Crystal; Symmetry; System; Method; Remark; Result
monolayer GaS on As(0001); -; -; ML-r²SCAN+rVV10 with HSE06 band edges; this method failed a lab check; n-type barrier height 0.76 eV
amorphous silicon scandium tantalum oxide (Si0.71Sc0.23Ta0.06O1.915); -; -; ML-HSE; a learned potential made the glass; estimated energy gap including band tails 5.55 eV
amorphous As68Sc32 oxide; -; -; an ML model of a learned potential; -; density (d) 3.65 g/cm^3
Bi3Al5S12; P1; Bi and Al on each other's sites, charge: 0; ML-r²SCAN; -; antisite pair formation energy (nearby sites) 1.41 eV